Machine-learning estimates, not calculations

## Ir(111) on a spinel-structured MgGa2O4(001) substrate
ML-estimated r²SCAN+rVV10 results
remark: this method failed a lab check: a work of adhesion's change between two substrates
interfacial work of separation: 1.08 J/m²

## Im-3m Mo(110) on Pmmn RuB2(100)
ML-estimated r²SCAN+rVV10 results
interfacial work of separation: 4.99 J/m²

## orthorhombic NiSi(001)/cubic Rb2Te(110)
ML-estimated r²SCAN+rVV10 results
remark: this method failed a lab check: work of separation
interfacial work of separation: 0.76 J/m²

## cubic LuRh2(100)/cubic BaSe(100)
ML-estimated r²SCAN+rVV10 results
remark: this method failed a lab check: work of separation
interfacial work of separation: 1.22 J/m²

## hexagonal Ru2B3(10-10)/hexagonal Co(0001)
ML-estimated r²SCAN+rVV10 results
interfacial work of separation: 4.48 J/m²

## Ir(001) on CoSi(001) (FeSi structure)
ML-estimated r²SCAN+rVV10 results
remark: this method has passed no lab check, and failed one on pairs that react
interfacial work of separation: 4.66 J/m²

## cubic NiAl(111)/tetragonal Sr2Nb5O9(001)
ML-estimated r²SCAN+rVV10 results
interfacial work of separation: 1.64 J/m²

## cubic SrO(100)/orthorhombic Cs2S3(010)
ML-estimated r²SCAN+rVV10 results
interfacial work of separation: 0.29 J/m²